Output of a DFT surrogate for materials that may not exist.

Task: estimate the ML-r²SCAN result for P3 Rb1 Si2(101) in C2/c.
Answer: ionization energy 4.19 eV

Q: What does ML-HSE06 on a learned potential's paths give for migration of the Al interstitial in ordered In₀.₈₇₅Al₀.₁₂₅Sb in F4̄3m (ion charge: 3, path: the easiest)?
A: The migration barrier is 0.96 eV.

Q: What does ML-r²SCAN+rVV10 with HSE06 band edges give for P-3m1 Ti2O(10-10) on R-3m LiRhO2(0001) (remark: this method failed a lab check)?
A: The electron barrier is 0.70 eV.

Q: What does ML-r²SCAN+U give for Cl3 Co4 O25 Os8 Rb12 in P1̄?
A: The estimated band gap is 0.78 eV.

Q: What does ML-HSEsol give for Al1 S2 Se2 Sn1 Y1 in P3m1?
A: The static dielectric constant is 18.2.

Task: estimate the ML-r²SCAN+rVV10 result for the (411) surface plane of manganese barium sulfide (MnBa₁₅S₁₆) in Im3̄m.
Answer: surface energy 0.60 J/m2

Task: estimate the ML-r²SCAN result for As2 Fe3 Sb1(001) in P2₁/c.
Answer: work function 4.75 eV

Q: What does ML-r²SCAN with HSE06 band edges give for the Pa self-interstitial (Paᵢ) in magnesium protactinium oxide (Mg₂Pa₂O₇) in P2₁/c (in the growth that favours it most) (remark: further charges may be stable)?
A: The formation energy with Fermi level in mid gap is 0.93 eV.